a crystalline Os₃Ru/a-HfO₂ stack was studied in ML-r²SCAN (remark: a learned potential made the glass; this method failed a lab check), where its effective gate work function φ_m,eff equals 4.58 eV.